Surrogate-model predictions

Crystal & Symmetry & System & Functional & Remark & Result \\
\hline
HfO2 & Pca2_1, #29 & Ti_Hf-Fe_i associate & estimated HSE06 & shallow levels aren't counted & (+/2+) level relative to the valence band maximum 2.81 eV \\
wurtzite GaN & P63mc & Al on Ga's site next to Re on Ga's site & ML-HSE06 & shallow levels aren't counted & (2+/3+) level relative to the valence band maximum 0.62 eV \\
monoclinic ZrO2 & P21/c & F on O's site next to Se on O's site & ML-predicted HSE06 & shallow levels aren't counted & (3+/5+) level relative to the valence band maximum 0.73 eV \\
ordered Hf0.5Zr0.5O2 & Pc, #7 & As_Hf-Ti_Hf associate, an ordered alloy & ML-HSE06 & shallow levels aren't counted & (4−/2−) level relative to the valence band maximum 4.89 eV \\
CuAu-I ordered In0.5Ga0.5As & - & Li_Ga-V_In associate, an ordered alloy & ML-HSE06 & shallow levels aren't counted & (0/+) level relative to the valence band maximum 0 eV \\
4H-SiC & - & V_Si-K_i associate & ML-HSE06 & shallow levels aren't counted & (0/+) level relative to the valence band maximum 0.36 eV \\
sapphire (Al2O3) & - & Ga_Al-I_O associate & ML-HSE06 & shallow levels aren't counted & (2+/3+) level relative to the valence band maximum 0.51 eV \\
cubic GaAs & - & complex of an interstitial Cu atom and an interstitial vanadium atom & ML-predicted HSE06 & shallow levels aren't counted & (2+/3+) level relative to the valence band maximum 0.06 eV \\